# Machine-learning estimates for materials that may not exist

HfSi2 in contact with GaN(000-1) by ML-r2SCAN -> interfacial energy per unit area (γ_int) 0.18 J m⁻²
VGe2 in contact with 4H-SiC(000-1) by ML-r2SCAN -> interfacial energy per unit area (γ_int) 2.01 J m⁻²
PdGe in contact with InAlAs2(001) by ML-r2SCAN -> interfacial energy per unit area (γ_int) 0.77 J m⁻²
PdSn4 on InGaP2(001) by ML-r2SCAN -> interfacial energy per unit area (γ_int) 0.57 J m⁻²
Ni3Ge in contact with GaAs(110) by ML-r2SCAN -> interfacial energy per unit area (γ_int) 1.06 J m⁻²
OsB2 in contact with AlGaAs2(001) by ML-r2SCAN -> interfacial energy per unit area (γ_int) 1.76 J m⁻²
Fe on α-Ga2O3(11-20) by ML-r2SCAN -> interfacial energy per unit area (γ_int) 2.91 J m⁻²
Hf2Au in contact with ZnTe(001) by ML-r2SCAN -> interfacial energy per unit area (γ_int) 0.59 J m⁻²